Surrogate-model predictions

ML-r²SCAN+rVV10 gives the orthorhombic NbB(010)/trigonal IrGe4(0001) interface a work of separation of 3.76 J/m².
ML-r²SCAN+rVV10 gives the tetragonal NbAs(001)/cubic Mg2Sn(111) interface (remark: this method failed a lab check: work of separation) a work of separation of 2.18 J/m².
ML-r²SCAN+rVV10 gives the tetragonal Ti2N(110)/hexagonal ZnO(10-10) interface (remark: this method failed a lab check: work of separation) a work of separation of 2.98 J/m².
ML-r²SCAN+rVV10 predicts that the cubic ScAs(100)/orthorhombic Bi2TeO5(100) interface (remark: this method failed a lab check: work of separation) has a work of separation of 0.94 J/m².
ML-r²SCAN+rVV10 gives the hexagonal ZrB2(0001)/cubic SiC2N4(111) interface (remark: this method failed a lab check: work of separation) a work of separation of 2.48 J/m².
ML-r²SCAN+rVV10 predicts that the bcc Nb(100)/cubic RhSi(100) interface has a work of separation of 4.13 J/m².
ML-r²SCAN+rVV10 predicts that the tetragonal AgGaSe2(110)/cubic CaSe(100) interface has a work of separation of 0.51 J/m².
ML-r²SCAN+rVV10 predicts that the orthorhombic Mo2C(111)/cubic V3Sb(100) interface has a work of separation of 4.61 J/m².
ML-r²SCAN+rVV10 predicts that the rhombohedral ZnSnF6(01-12)/orthorhombic TlF(100) interface has a work of separation of 0.3 J/m².
ML-r²SCAN+rVV10 gives the palmierite-type Ba3V2O8(0001)/monoclinic Nb2O5(100) interface a work of separation of 0.43 J/m².
ML-r²SCAN+rVV10 predicts that RuAl(110) bonded to N-terminated TaN(11−21) (ε-TaN type) (remark: this method has passed no lab check, and failed one on pairs that react) has a work of separation of 3.32 J/m².
ML-r²SCAN+rVV10 predicts that the orthorhombic PtO2(010)/cubic ZrO2(110) interface has a work of separation of 1.04 J/m².